Surrogate-model predictions

When interstitial Be next to interstitial vanadium (V, which isn't a vacancy) in diamond cubic Si [Fd-3m] is calculated with estimated HSE06 hybrid DFT, the binding energy (positive if they attract) (Be_i(0) + vanadium_i(0) → Be_i–vanadium_i(0)) is 1.11 eV.
When a complex of the Be_B substitutional defect and Ca on the B sublattice at nearest-neighbour separation in cubic BN is calculated with ML-predicted HSE06, the binding energy (attraction positive) for Be_B(-1) + Ca_B(0) → Be_B–Ca_B(-1) is 0.34 eV.
When the Ta_Ga-V_As pair in zinc-blende GaAs is calculated with ML-estimated HSE06, the binding energy of the +2 complex is 0.5 eV.
We ran ML-estimated HSE06 on substitutional Cu on the Si site directly beside substitutional Ga on the Si site in hafnon (HfSiO4) and found that its E_B (neutral) is 0.55 eV.
When substitutional C on the S site and a single Ca atom replacing Mo on neighbouring sites in bulk 2H-MoS2 is calculated with estimated HSE06, the neutral complex dissociation energy is 1.43 eV.
When a complex of Zn on the Al sublattice and the S_O substitutional defect at nearest-neighbour separation in rhombohedral LaAlO3 [R-3c] is calculated with estimated HSE06 (remark: shallow levels aren't counted), the +1/-1 ionization level above the VBM is 1.8 eV.
When the Ni_C-Zn_Si complex in 4H-SiC [P63mc] is calculated with ML-estimated HSE06, the equilibrium binding energy at mid-gap is 2.04 eV.
When the In-on-Al substitution in the first coordination shell of Zn substituting for Al in wurtzite AlN is calculated with estimated HSE06, the binding energy of the complex formed via In_Al(0) + Zn_Al(-1) → In_Al–Zn_Al(-1) is -0.02 eV.